Estimates, from a fitted model

# ML-estimated direct band gap [eV]; ML-estimated enthalpy of formation ΔH_f [eV/atom]; ML-estimated polycrystalline bulk modulus [GPa]; ML-estimated coefficient of thermal conductivity [W/m·K]
Mg2MoO6Re | 1.5 -2.28 175 6.0
Pr0.13Ga1.87O3 | 5.1 -2.35 186 4.76
Cs2AgBiBr5.78I0.22 | 2.5 -1.25 23.2 0.323
CdGd2O5S3 | 3.8 -2.27 80 1.51
KY2AgSe4 | 2.1 -1.68 48.0 1.37
AgIn0.9Sn0.1O2 | 2.8 -1.25 128 3.52
Al0.18Ga1.82O3 | 5.3 -2.36 185 7.4
Ba3NiP3 | 0.61 -1.10 43.3 1.10
Cl3FeO7Ru2Se2 [P21/m] | 1.6 -1.08 34.4 2.11
ScMoN3 | 2.2 -0.96 134 9.9
Sm5S7 | 1.9 -2.36 87 1.79
F8Ta3 | 1.8 -2.88 67 2.99
As2BeSn | 1.5 -0.19 70 11.1
Al5LiS8 | 3.6 -1.39 72 2.41
BiCuMo2O8 | 1.7 -1.66 84 1.42
B3P3Pd | 1.7 -0.37 143 18.3
RbEuSc3Ag3S8 | 1.4 -1.57 62 1.01
AgIn0.97Sn0.03O2 | 3.0 -1.25 131 5.3
Al2As3Ga4InSb4 | 1.0 -0.31 64 3.61
LuSbO3 [Fm-3m] | 3.7 -2.67 73 2.36
BiLaNi | 0.77 -0.80 72 1.79
GeS0.89Se0.11 | 1.6 -0.34 36.5 1.42
Al1.96Bi0.04O3 | 6.3 -3.40 220 14.9
Ga2NiSe4 | 1.2 -0.66 39.1 3.68